Rough figures, taken from calculations and perturbed at random.

Entry for the Pd host with O solute at T = 750 K: approximate r2SCAN lowest site segregation energy ΔE_seg = about -0.82 eV.
Turning to the Ru host with Co solute at T = 700 K, the approximate r2SCAN lowest site segregation energy ΔE_seg amounts to about -0.49 eV.
The approximate r2SCAN prediction for the lowest site segregation energy ΔE_seg of the Ir host with S solute at T = 650 K is -2.1 eV.
The short answer is that the approximate r2SCAN lowest site segregation energy ΔE_seg for the Au host with Rh solute at T = 550 K is -0.06 eV.
Approximate r2SCAN puts the lowest site segregation energy ΔE_seg for the Ti host with As solute at T = 900 K at about -0.66 eV.
The approximate r2SCAN data give the lowest site segregation energy ΔE_seg for the Mo host with Mg solute at T = 450 K as -0.58 eV.
The approximate r2SCAN data give the lowest site segregation energy ΔE_seg for the Ta host with Ti solute at T = 900 K as about -0.36 eV.
